# Values estimated by a neural network (not first-principles results)

With ML-r²SCAN, we obtain for amorphous As43Y25Al24Ti8 oxynitride with 36% N (remark: a learned potential made the glass) a formation energy of -2.17 eV/atom.
Calculations on amorphous Ga44Sb14Se42 with ML-r²SCAN+D3 (remark: a learned potential made the glass) yield a formation energy of -0.44 eV/atom.
Calculations on Al0.69Si0.31O1.05N0.41 glass with ML-r²SCAN (remark: a learned potential made the glass) yield a formation energy of -2.47 eV/atom.
Calculations on Si0.56Sc0.44O1.38N0.26 glass with ML-r²SCAN (remark: a learned potential made the glass) yield a formation energy of -2.91 eV/atom.
Calculations on (SiO2)0.684(Ta2O5)0.217(Al2O3)0.099 glass with ML-r²SCAN (remark: a learned potential made the glass) yield a formation energy of -2.94 eV/atom.
With ML-r²SCAN+D3, we obtain for Ge31Si9Sb23Se37 glass (at.%) (remark: a learned potential made the glass) a formation energy of -0.07 eV/atom.
Calculations on (SiO2)0.571(Al2O3)0.236(La2O3)0.193 glass with ML-r²SCAN (remark: a learned potential made the glass) yield a formation energy of -3.23 eV/atom.
Calculations on Si0.68Ti0.32O1.83N0.12 glass with ML-r²SCAN (remark: a learned potential made the glass) yield a formation energy of -2.82 eV/atom.
With ML-r²SCAN, we obtain for (La2O3)0.504(Al2O3)0.205(SiO2)0.291 glass (remark: a learned potential made the glass) a formation energy of -3.46 eV/atom.
Calculations on SiO2–Y2O3 glass (93.6 mol% SiO2, 6.4 mol% Y2O3) with ML-r²SCAN (remark: a learned potential made the glass) yield a formation energy of -3.01 eV/atom.
Calculations on amorphous Si26S9Se43Te22 with ML-r²SCAN+D3 (remark: a learned potential made the glass) yield a formation energy of -0.27 eV/atom.
With ML-r²SCAN, we obtain for (TiO2)0.521(Y2O3)0.212(SiO2)0.267 glass (remark: a learned potential made the glass) a formation energy of -3.26 eV/atom.
With ML-r²SCAN+D3, we obtain for amorphous Ge72Sb9S19 (remark: a learned potential made the glass) a formation energy of -0.04 eV/atom.
With ML-r²SCAN+D3, we obtain for Si7As27Te21Se45 glass (at.%) (remark: a learned potential made the glass) a formation energy of -0.05 eV/atom.
Calculations on amorphous Mg66Y17Ti9Si8 oxide with ML-r²SCAN (remark: a learned potential made the glass) yield a formation energy of -3.05 eV/atom.
Calculations on Mg0.54Si0.46O1.31N0.1 glass with ML-r²SCAN (remark: a learned potential made the glass) yield a formation energy of -2.78 eV/atom.
With ML-r²SCAN+D3, we obtain for Ga13Ge11Si9Se67 glass (at.%) (remark: a learned potential made the glass) a formation energy of -0.34 eV/atom.
With ML-r²SCAN, we obtain for amorphous Si46Al32La22 oxynitride with 7% N (remark: a learned potential made the glass) a formation energy of -3.03 eV/atom.
Calculations on Si0.65Sr0.35O0.91N0.49 glass with ML-r²SCAN (remark: a learned potential made the glass) yield a formation energy of -2.39 eV/atom.
With ML-r²SCAN+D3, we obtain for Ga2Si24S74 glass (at.%) (remark: a learned potential made the glass) a formation energy of -0.47 eV/atom.
With ML-r²SCAN+D3, we obtain for Se17S83 glass (at.%) (remark: a learned potential made the glass) a formation energy of 0.02 eV/atom.
With ML-r²SCAN, we obtain for SiO2–La2O3 glass (92.5 mol% SiO2, 7.5 mol% La2O3) (remark: a learned potential made the glass) a formation energy of -3.03 eV/atom.
With ML-r²SCAN, we obtain for amorphous Si75La22Ti3 oxide (remark: a learned potential made the glass) a formation energy of -3.10 eV/atom.
With ML-r²SCAN+D3, we obtain for Si27Sb44Te11Se18 glass (at.%) (remark: a learned potential made the glass) a formation energy of 0.00 eV/atom.